Actually the ML-estimated static dielectric constant of AlNbTiHfO8 is 27.0.